Approximate values: calculated results with some random noise added.

Question: For Se in place of Ge or Si at the interface of Ge on Si(001) (1.69×10¹⁴ per cm²), what is the energy relative to the main interface site (in place of Ge, in the interior of Ge) in approximate hybrid DFT (HSE06)? Answer: about 0.10 eV.
Question: For Fe in place of Al, Ga or In at the interface of In0.5Al0.5As on In0.5Ga0.5As(001) (1.44×10¹⁴ per cm²), what is the energy relative to the main interface site (in place of Ga, in the second atomic layer of In0.5Ga0.5As) in approximate DFT (r2SCAN)? Answer: 0.00 eV.
The energy relative to the main interface site (in place of Si, in the third atomic layer of Si) that approximate hybrid DFT (HSE06) assigns to Sb incorporated on Ge or Si sites at the boundary between the Ge layer and the underlying Si(001) (1.69·10¹⁴ at./cm²) is 0.0 eV.
At the approximate hybrid DFT (HSE06) level, the energy relative to the main interface site (in place of Al, in the interior of AlAs) for B in place of Al or Ga at the interface of AlAs on GaAs(001) (1.56×10¹⁴ per cm²) is about 0.13 eV.
Within the approximate hybrid DFT (HSE06) approximation, the energy relative to the main interface site (as an interstitial, in the interface) for the Al0.5Ga0.5As/GaAs(001) heterojunction with an interfacial Cu interstitial (1.56·10¹⁴ at./cm²) takes the value about -0.01 eV.
In the case of Al- or Ga-site Be at the AlAs-on-GaAs(001) interface (1.56·10¹⁴ at./cm²), the energy relative to the main interface site (in place of Ga, in the interior of GaAs) from approximate hybrid DFT (HSE06) is about 0.00 eV.
For the energy relative to the main interface site (in place of Si, in the interior of Si0.75Ge0.25) of Si0.75Ge0.25 on (110) Si with Al substitution for either Ge or Si at the interface (1.19·10¹⁴ at./cm²) (remark: the alloy is an ordered stand-in), approximate hybrid DFT (HSE06) yields about 0.0 eV.
The value we adopt for the approximate DFT (r2SCAN) energy relative to the main interface site (in place of Ga, in the first atomic layer of GaAs) of Al- or Ga-site Sc at the Al0.25Ga0.75As-on-GaAs(001) interface (1.56·10¹⁴ at./cm²) is 0.00 eV.
